Predictions of a model fitted to DFT for materials that may not exist (not first-principles results).

With ML-HSE06 + SOC, we obtain for Al0.5Ga0.5As0.875Sb0.125/Al0.6875Ga0.3125As on InAs0.125P0.875(001) a predicted band gap of Al0.6875Ga0.3125As of 1.50 eV. With ML-r2SCAN, we obtain for AgTa3Se6 (No. 193) an interband contribution to ε2 at 2 eV of 3.27. Calculations on Ba2Nb (No. 12) with ML-r2SCAN yield a N(EF) of 0.92 per eV per atom. Calculations on Ba2ZnZrS5 (No. 36) with ML-r2SCAN+rVV10 yield a C44 of 22.5 GPa.